ML estimates for possibly hypothetical materials (not calculations)

[ML-r2SCAN+U shifted to the HSE06 gap] KFeMo₂O₈ [P3̄m1, No. 164]: ordinary refractive index at 589 nm = 1.97
[ML-r2SCAN+rVV10] Cu3ZnO4 [Pm], at 300 K: phonon thermal conductivity (κph) = 13.3 W/m-K